Learned estimates of DFT results for real and hypothetical materials:

At the ML-r2SCAN meta-GGA level, LiFr3F4 (No. 12) shows a hole mass of 4.4 m_e. At the ML-r2SCAN meta-GGA level, SiGePbS6 (No. 1) shows a hole mass of 1.87 m_e. At the ML-r2SCAN+rVV10 level, ReNaRbO2F5 (No. 140) shows a hole mass of 12.6 m_e. At the ML-r2SCAN+U level, GdCrSeO6 (P-1) shows a hole mass of 7.5 m_e. According to ML-r2SCAN+rVV10, SbSiN3 (No. 162) has a hole mass of 1.08 m_e. According to ML-r2SCAN+U, BaCa3Fe4F16 (P-4m2) has a hole mass of 48 m_e. According to ML-r2SCAN+rVV10, CsGe2SiAsP2 (No. 12) has a hole mass of 0.88 m_e. According to ML-r2SCAN meta-GGA, CuInAs4S8 (I-4m2) has a hole mass of 1.70 m_e. According to ML-r2SCAN+rVV10, Bi5FeSc2K9 (No. 70) has a hole mass of 7.9 m_e. At the ML-r2SCAN+rVV10 level, AlIn4AgO8 (No. 2) shows a hole mass of 5.3 m_e. According to ML-r2SCAN+rVV10, GaBiSe3 (No. 215) has a hole mass of 0.96 m_e. At the ML-r2SCAN+rVV10 level, Ru3In2Tl4Cl24 (No. 2) shows a hole mass of 9.4 m_e. According to ML-r2SCAN+U, VInCl2F (No. 123) has a hole mass of 11.7 m_e. At the ML-r2SCAN+U level, WCr2Se6 (No. 136) shows a hole mass of 1.00 m_e. According to ML-r2SCAN meta-GGA, Al2SrP2 (No. 14) has a hole mass of 0.81 m_e. According to ML-r2SCAN meta-GGA, MoLaO5 (No. 14) has a hole mass of 13.8 m_e. According to ML-r2SCAN meta-GGA, BiRbTeF2 (No. 63) has a hole mass of 0.75 m_e. According to ML-r2SCAN, without spin-orbit coupling, averaged at 300 K, over all directions, Sc4Mg3O9 (No. 4) has a mean hole mass of 4.1 mₑ. According to ML-r2SCAN+rVV10, K2Rb3Br5 (No. 12) has a hole mass of 4.2 m_e. At the ML-r2SCAN+rVV10 level, NiCsS3 (No. 146) shows a hole mass of 4.7 m_e. According to ML-r2SCAN+U, MnSeO4F (No. 2) has a hole mass of 3.8 m_e. According to ML-r2SCAN+rVV10, MgNa4P2 (No. 166) has a hole mass of 1.62 m_e. At the ML-r2SCAN meta-GGA level, Nb2Zr6O17 (No. 5) shows a hole mass of 3.5 m_e. At the ML-r2SCAN+rVV10 level, InSi2Sb (No. 9) shows a hole mass of 0.281 m_e. At the ML-r2SCAN+rVV10 level, H2ZnSnSe4 (I-42m) shows a hole mass of 0.78 m_e. According to ML-r2SCAN meta-GGA, Mg3CdO4 (No. 31) has a hole mass of 2.94 m_e. According to ML-HSE06 + spin-orbit coupling, Sn2Be2SbAs3 (No. 5) has a hole mass of 0.251 m_e. At the ML-r2SCAN+U level, MnSbO4 (No. 60) shows a hole mass of 2.51 m_e. At the ML-r2SCAN+rVV10 level, H2C6Cl3OF2 (No. 147) shows a hole mass of 5.8 m_e. At the ML-r2SCAN+rVV10 level, Ca3Te2S (No. 164) shows a hole mass of 0.62 m_e. At the ML-r2SCAN meta-GGA level, CuInHfS4 (Imma) shows a hole mass of 0.84 m_e. At the ML-r2SCAN+rVV10 level, HfSI2 (No. 2) shows a hole mass of 1.07 m_e.